Approximate values from a learned model (not simulated directly).

compound & functional & remark & result \\
\hline
Zn0.5625Cd0.4375S0.25Te0.75/ZnTe on GaSb(001) & ML-HSE06+SOC & this method failed a lab check & E$_{c}$(ZnTe) - E$_{c}$(Zn$_{0.5625}$Cd$_{0.4375}$S$_{0.25}$Te$_{0.75}$) 0.7 eV \\
Al$_{x}$Ga$_{1-x}$As (x = 0.5625)/AlAs$_{1-x}$Sb$_{x}$ (x = 0.4375) interface, (001) orientation, at the in-plane lattice constant of GaSb & ML-HSE06+SOC & this method failed a lab check & E$_{c}$(AlAs$_{0.5625}$Sb$_{0.4375}$) - E$_{c}$(Al$_{0.5625}$Ga$_{0.4375}$As) 0.3 eV \\
In$_{x}$Al$_{1-x}$P (x = 0.1875)/Al$_{x}$Ga$_{1-x}$As (x = 0.125) interface, (001) orientation, at the in-plane lattice constant of In$_{0.375}$Al$_{0.625}$As & ML-HSE06+SOC & this method failed a lab check & E$_{c}$(Al$_{0.125}$Ga$_{0.875}$As) - E$_{c}$(In$_{0.1875}$Al$_{0.8125}$P) 0.0 eV \\
In$_{0.375}$Ga$_{0.625}$As$_{0.0625}$Sb$_{0.9375}$/In$_{0.0625}$Al$_{0.9375}$As$_{0.5625}$Sb$_{0.4375}$ interface, (001) orientation, at the in-plane lattice constant of AlSb & ML-HSE06+SOC & this method failed a lab check & E$_{c}$(In$_{0.0625}$Al$_{0.9375}$As$_{0.5625}$Sb$_{0.4375}$) - E$_{c}$(In$_{0.375}$Ga$_{0.625}$As$_{0.0625}$Sb$_{0.9375}$) 0.4 eV \\
Si/GaAs interface, (110) orientation, at the in-plane lattice constant of GaAs$_{0.3125}$P$_{0.6875}$ & ML-HSE06+SOC & this method failed a lab check & E$_{c}$(GaAs) - E$_{c}$(Si) 0.4 eV \\
In0.1875Ga0.8125Sb/InP0.875Sb0.125 on GaSb(001) & ML-HSE06+SOC & this method failed a lab check & E$_{c}$(InP$_{0.875}$Sb$_{0.125}$) - E$_{c}$(In$_{0.1875}$Ga$_{0.8125}$Sb) -0.4 eV \\
In$_{0.3125}$Ga$_{0.6875}$As$_{0.75}$P$_{0.25}$/Si interface, (110) orientation, at the in-plane lattice constant of GaAs & ML-HSE06+SOC & this method failed a lab check & E$_{c}$(Si) - E$_{c}$(In$_{0.3125}$Ga$_{0.6875}$As$_{0.75}$P$_{0.25}$) -0.3 eV \\
Hg$_{0.125}$Cd$_{0.875}$S$_{0.125}$Te$_{0.875}$/Hg$_{x}$Mg$_{1-x}$Te (x = 0.6875) interface, (001) orientation, at the in-plane lattice constant of CdTe & ML-HSE06+SOC & this method failed a lab check & E$_{c}$(Hg$_{0.6875}$Mg$_{0.3125}$Te) - E$_{c}$(Hg$_{0.125}$Cd$_{0.875}$S$_{0.125}$Te$_{0.875}$) -0.2 eV \\
In$_{0.5}$Ga$_{0.5}$As$_{0.0625}$Sb$_{0.9375}$/In$_{x}$Ga$_{1-x}$Sb (x = 0.6875) interface, (001) orientation, at the in-plane lattice constant of In$_{0.125}$Al$_{0.875}$Sb & ML-HSE06+SOC & this method failed a lab check & E$_{c}$(In$_{0.6875}$Ga$_{0.3125}$Sb) - E$_{c}$(In$_{0.5}$Ga$_{0.5}$As$_{0.0625}$Sb$_{0.9375}$) 0.0 eV \\
AlAs/Al$_{0.0625}$Ga$_{0.9375}$As$_{0.4375}$P$_{0.5625}$ interface, (110) orientation, at the in-plane lattice constant of GaAs & ML-HSE06+SOC & this method failed a lab check & E$_{c}$(Al$_{0.0625}$Ga$_{0.9375}$As$_{0.4375}$P$_{0.5625}$) - E$_{c}$(AlAs) 0.1 eV \\
In$_{x}$Ga$_{1-x}$Sb (x = 0.3125)/In$_{x}$Al$_{1-x}$As (x = 0.4375) interface, (110) orientation, at the in-plane lattice constant of In$_{0.1875}$Al$_{0.25}$Ga$_{0.5625}$As & ML-HSE06+SOC & this method failed a lab check & E$_{c}$(In$_{0.4375}$Al$_{0.5625}$As) - E$_{c}$(In$_{0.3125}$Ga$_{0.6875}$Sb) 0.3 eV \\
In0.5Al0.5As/In0.5625Al0.4375As on Al0.0625Ga0.9375Sb(001) & ML-HSE06+SOC & this method failed a lab check & E$_{c}$(In$_{0.5625}$Al$_{0.4375}$As) - E$_{c}$(In$_{0.5}$Al$_{0.5}$As) -0.1 eV \\
Si$_{1-x}$Sn$_{x}$ (x = 0.125)/Si$_{1-x}$Ge$_{x}$ (x = 0.25) interface, (001) orientation, at the in-plane lattice constant of AlAs & ML-HSE06+SOC & this method failed a lab check & E$_{c}$(Si$_{0.75}$Ge$_{0.25}$) - E$_{c}$(Si$_{0.875}$Sn$_{0.125}$) -0.1 eV \\
Al0.125Ga0.875As/MgS on GaAs(001) & ML-HSE06+SOC & this method failed a lab check & E$_{c}$(MgS) - E$_{c}$(Al$_{0.125}$Ga$_{0.875}$As) 0.4 eV \\
In$_{x}$Ga$_{1-x}$As (x = 0.5625)/MgSe interface, (110) orientation, at the in-plane lattice constant of InAs & ML-HSE06+SOC & this method failed a lab check & E$_{c}$(MgSe) - E$_{c}$(In$_{0.5625}$Ga$_{0.4375}$As) 1.3 eV \\
Al$_{x}$Ga$_{1-x}$As (x = 0.8125)/In$_{0.1875}$Al$_{0.8125}$As$_{0.4375}$P$_{0.5625}$ interface, (110) orientation, at the in-plane lattice constant of GaAs & ML-HSE06+SOC & this method failed a lab check & E$_{c}$(In$_{0.1875}$Al$_{0.8125}$As$_{0.4375}$P$_{0.5625}$) - E$_{c}$(Al$_{0.8125}$Ga$_{0.1875}$As) -0.1 eV \\
In$_{x}$Al$_{1-x}$As (x = 0.75)/GaAs interface, (110) orientation, at the in-plane lattice constant of InP & ML-HSE06+SOC & this method failed a lab check & E$_{c}$(GaAs) - E$_{c}$(In$_{0.75}$Al$_{0.25}$As) -0.2 eV \\
Si$_{1-x}$Ge$_{x}$ (x = 0.40625)/Si$_{1-x}$Ge$_{x}$ (x = 0.25) interface, (110) orientation, at the in-plane lattice constant of Si$_{0.78125}$Ge$_{0.21875}$ & ML-HSE06+SOC & this method failed a lab check & E$_{c}$(Si$_{0.75}$Ge$_{0.25}$) - E$_{c}$(Si$_{0.59375}$Ge$_{0.40625}$) -0.1 eV \\
In0.875Ga0.125As0.8125Sb0.1875/InAs0.75P0.25 on GaSb(001) & ML-HSE06+SOC & this method failed a lab check & E$_{c}$(InAs$_{0.75}$P$_{0.25}$) - E$_{c}$(In$_{0.875}$Ga$_{0.125}$As$_{0.8125}$Sb$_{0.1875}$) 0.1 eV \\
In$_{0.9375}$Ga$_{0.0625}$As$_{0.9375}$Sb$_{0.0625}$/In$_{x}$Al$_{1-x}$As (x = 0.375) interface, (001) orientation, at the in-plane lattice constant of In$_{0.25}$Al$_{0.75}$Sb & ML-HSE06+SOC & this method failed a lab check & E$_{c}$(In$_{0.375}$Al$_{0.625}$As) - E$_{c}$(In$_{0.9375}$Ga$_{0.0625}$As$_{0.9375}$Sb$_{0.0625}$) 0.7 eV \\
Ga$_{x}$Al$_{1-x}$Sb (x = 0.9375)/AlSb interface, (001) orientation, at the in-plane lattice constant of AlAs$_{0.5}$P$_{0.5}$ & ML-HSE06+SOC & this method failed a lab check & E$_{c}$(AlSb) - E$_{c}$(Ga$_{0.9375}$Al$_{0.0625}$Sb) -0.3 eV \\
In$_{0.25}$Al$_{0.0625}$Ga$_{0.6875}$As/In$_{0.25}$Al$_{0.1875}$Ga$_{0.5625}$As$_{0.875}$Sb$_{0.125}$ interface, (001) orientation, at the in-plane lattice constant of In$_{0.875}$Al$_{0.125}$As & ML-HSE06+SOC & this method failed a lab check & E$_{c}$(In$_{0.25}$Al$_{0.1875}$Ga$_{0.5625}$As$_{0.875}$Sb$_{0.125}$) - E$_{c}$(In$_{0.25}$Al$_{0.0625}$Ga$_{0.6875}$As) 0.2 eV \\
InAs/In0.75Ga0.25As0.25P0.75 on GaSb(001) & ML-HSE06+SOC & this method failed a lab check & E$_{c}$(In$_{0.75}$Ga$_{0.25}$As$_{0.25}$P$_{0.75}$) - E$_{c}$(InAs) 0.4 eV \\
In$_{0.1875}$Al$_{0.8125}$As$_{0.625}$Sb$_{0.375}$/AlAs$_{1-x}$Sb$_{x}$ (x = 0.75) interface, (001) orientation, at the in-plane lattice constant of In$_{0.8125}$Al$_{0.1875}$As & ML-HSE06+SOC & this method failed a lab check & E$_{c}$(AlAs$_{0.25}$Sb$_{0.75}$) - E$_{c}$(In$_{0.1875}$Al$_{0.8125}$As$_{0.625}$Sb$_{0.375}$) 0.1 eV \\
ZnS$_{1-x}$Te$_{x}$ (x = 0.5)/Zn$_{x}$Cd$_{1-x}$S (x = 0.5) interface, (001) orientation, at the in-plane lattice constant of GaAs & ML-HSE06+SOC & this method failed a lab check & E$_{c}$(Zn$_{0.5}$Cd$_{0.5}$S) - E$_{c}$(ZnS$_{0.5}$Te$_{0.5}$) -0.8 eV \\
In$_{x}$Ga$_{1-x}$As (x = 0.8125)/In$_{0.5625}$Al$_{0.4375}$As$_{0.9375}$P$_{0.0625}$ interface, (001) orientation, at the in-plane lattice constant of GaAs & ML-HSE06+SOC & this method failed a lab check & E$_{c}$(In$_{0.5625}$Al$_{0.4375}$As$_{0.9375}$P$_{0.0625}$) - E$_{c}$(In$_{0.8125}$Ga$_{0.1875}$As) 0.6 eV \\
Hg$_{x}$Mg$_{1-x}$S (x = 0.3125)/In$_{x}$Al$_{1-x}$P (x = 0.1875) interface, (110) orientation, at the in-plane lattice constant of ZnSe & ML-HSE06+SOC & this method failed a lab check & E$_{c}$(In$_{0.1875}$Al$_{0.8125}$P) - E$_{c}$(Hg$_{0.3125}$Mg$_{0.6875}$S) 0.5 eV \\
InP/In0.3125Al0.375Ga0.3125As0.3125Sb0.6875 on ZnS0.4Te0.6(110) & ML-HSE06+SOC & this method failed a lab check & E$_{c}$(In$_{0.3125}$Al$_{0.375}$Ga$_{0.3125}$As$_{0.3125}$Sb$_{0.6875}$) - E$_{c}$(InP) 0.3 eV \\
Al$_{x}$Ga$_{1-x}$As (x = 0.6875)/In$_{0.5}$Al$_{0.1875}$Ga$_{0.3125}$P interface, (110) orientation, at the in-plane lattice constant of Ge & ML-HSE06+SOC & this method failed a lab check & E$_{c}$(In$_{0.5}$Al$_{0.1875}$Ga$_{0.3125}$P) - E$_{c}$(Al$_{0.6875}$Ga$_{0.3125}$As) 0.0 eV \\
In$_{0.625}$Al$_{0.0625}$Ga$_{0.3125}$As/In$_{0.125}$Al$_{0.6875}$Ga$_{0.1875}$As$_{0.6875}$Sb$_{0.3125}$ interface, (001) orientation, at the in-plane lattice constant of InP & ML-HSE06+SOC & this method failed a lab check & E$_{c}$(In$_{0.125}$Al$_{0.6875}$Ga$_{0.1875}$As$_{0.6875}$Sb$_{0.3125}$) - E$_{c}$(In$_{0.625}$Al$_{0.0625}$Ga$_{0.3125}$As) 0.9 eV \\
In0.1875Al0.8125Sb/In0.5Al0.5Sb on InSb(110) & ML-HSE06+SOC & this method failed a lab check & E$_{c}$(In$_{0.5}$Al$_{0.5}$Sb) - E$_{c}$(In$_{0.1875}$Al$_{0.8125}$Sb) -0.2 eV \\
In$_{0.5625}$Al$_{0.4375}$As$_{0.125}$P$_{0.875}$/InP interface, (001) orientation, at the in-plane lattice constant of GaAs & ML-HSE06+SOC & this method failed a lab check & E$_{c}$(InP) - E$_{c}$(In$_{0.5625}$Al$_{0.4375}$As$_{0.125}$P$_{0.875}$) -0.4 eV \\